Properties predicted by machine learning for materials that may not exist:

amorphous Ti0.37Al0.32Si0.31O1.84 / ML-HSE06 (remark: a learned potential made the glass) / predicted band gap (tail states included): 4.32 eV
monoclinic barium lanthanum gallium oxide Ba2LaGaO5 [P2_1/c], (010) surface plane / ML-r2SCAN / specific surface energy: 0.85 J/m2